Rough figures, taken from calculations and perturbed at random.

Approximate HSE06 predicts the highest transition state energy for dopant hopping for the magnesium–vacancy pair moving on the aluminum sublattice in θ-alumina (q = -4) to be about 2.38 eV.
Modelling the arsenic–vacancy pair moving on the phosphorus sublattice in indium phosphide (q = -1) with approximate r2SCAN, one finds that the highest transition state energy for dopant hopping is 2.17 eV.
Within the approximate HSE06 approximation, the highest transition state energy for dopant hopping for the nitrogen–vacancy pair moving on the oxygen sublattice in hexagonal lanthanum oxide (q = +1) takes the value about 0.13 eV.
Evaluating the highest transition state energy for dopant hopping for the sulfur–vacancy pair moving on the oxygen sublattice in β-gallium oxide (q = +2) with approximate r2SCAN gives 1.24 eV.
Using approximate HSE06, we find that the highest transition state energy for dopant hopping for Si migration by the vacancy mechanism in La2O3 (P-3m1, hexagonal, on La's site, paired with a vacancy of La, charge -2) (remark: The lowest form's or the saddle's largest moves, in the smaller cell and then in HSE06, add up to over 0.8 Å, so HSE06's value is less sure) is about 1.81 eV.
The highest transition state energy for dopant hopping obtained with approximate r2SCAN for the sulfur–vacancy pair moving on the oxygen sublattice in wurtzite beryllium oxide (q = +2) is 0.77 eV.
Modelling the rhenium–vacancy pair moving on the tantalum sublattice in rock salt tantalum carbide (remark: The lowest form has the vacancy as far from the guest as the definition allows, so they may repel, and be kept together only by the definition) with approximate r2SCAN, one finds that the highest transition state energy for dopant hopping is about 3.94 eV.
The predicted highest transition state energy for dopant hopping for the tin–vacancy pair moving on the hafnium sublattice in monoclinic hafnium oxide (q = -4), using approximate HSE06, is 2.42 eV.
